Surrogate-model predictions for materials that may not exist (not simulated directly).

1. RuAl(110) on top of SiO₂(110) (rutile type): ML-r2SCAN+rVV10 with HSE06 band edges electron barrier 3.63 eV
2. Sb(0001) on top of olivine-type BeAl₂O₄(100): ML-r2SCAN+rVV10 with HSE06 band edges electron barrier 5.38 eV
3. Pt(001) on top of ilmenite-type ZnTiO₃(0001): ML-r2SCAN+rVV10 with HSE06 band edges electron barrier 2.58 eV
4. Cu(001) on top of orthorhombic perovskite-type NaTaO₃(120): ML-r2SCAN+rVV10 with HSE06 band edges electron barrier 0.11 eV